Approximate values: calculated results with some random noise added.

Question: For the As_Si–B_Si center in diamond cubic Si, what is the E_bind (positive means attraction) for As_Si^{•} + B_Si′ → (As_Si–B_Si)^{×} in approximate HSE06? Answer: about 0.71 eV.
As for Au on Si's site next to Se on Si's site in diamond cubic Si (Fd-3m), the E_bind (positive means attraction) for Au_Si′ + Se_Si^{•} → (Au_Si–Se_Si)^{×} with approximate HSE06 comes out at about 1.68 eV.
Note on the Sn_Ga–H_i center in zincblende GaAs (F-43m): E_bind (positive means attraction) for Sn_Ga^{•} + H_i^{•} → (Sn_Ga–H_i)^{••} with approximate HSE06 is -1.14 eV.
For the E_bind (positive means attraction) for Cd_Ga′ + Mg_Ga′ + 2 h⁺ → (Cd_Ga–Mg_Ga)^{×} for the Cd_Ga–Mg_Ga center in cubic GaP, the approximate HSE06 value is 0.22 eV.
Using approximate HSE06, we find that the E_bind (positive means attraction) for Fermi level at the valence band maximum for Se on P's site next to interstitial H in zinc-blende InP (F-43m) is about -0.62 eV.
Density functional theory with approximate HSE06 puts the E_bind (positive means attraction) for Fermi level in the middle of the gap for Mg on In's site next to S on P's site in zinc-blende InP (F-43m) at about 0.06 eV.
